Estimates, from a fitted model

Columns: ML-estimated band gap [eV]; ML-estimated total thermal conductivity [W m⁻¹ K⁻¹]; ML-estimated compression modulus [gigapascals]; ML-estimated enthalpy of formation [eV atom⁻¹]; ML-estimated characteristic Debye temperature [kelvin]
Sr1.98Ca0.02ZnCu2Se2O2 is 2.23 1.7 71 -1.7 269
MgNdAsO (P4/nmm, tetragonal) is 2.00 4.2 82 -2.2 363
V2.55Fe0.45O5 (P2/c) is 0.73 3.3 189 -2.4 562
Sr2Sb1.9Bi0.1S3O2 (P21/c) is 2.28 1.1 37.2 -1.7 229
AgBi(ZrS3)2 is 1.32 0.9 56 -1.1 236
Rb1.54Cu0.59Ti7.41O16 is 2.44 2.1 135 -3.1 516
Co3Ta2MgO9 is 2.79 2.8 174 -2.4 472
CoAgTc2S5F7 is 1.23 1.4 35.3 -1.5 252
NaCuZr1.5Hf0.5F11 is 4.25 1.6 35.7 -3.4 313
Tl2Al0.96GaIn0.04Te4 is 1.13 0.50 22.7 -0.47 148
Ge0.7Sn0.3Sb2Te4 is 0.38 0.65 34.1 -0.18 174
Al2EuTe4 is 1.87 1.1 27.1 -1.0 178
Te0.8Zr0.2Br3.1 is 2.19 0.50 10.0 -0.68 117
HfSrSi2O7 is 6.92 2.6 127 -3.4 485
Na2Sr3As4O14 is 4.82 1.8 66 -2.3 384
C6H3S0.7O0.3Se2 is 1.75 3.0 11.6 0.16 211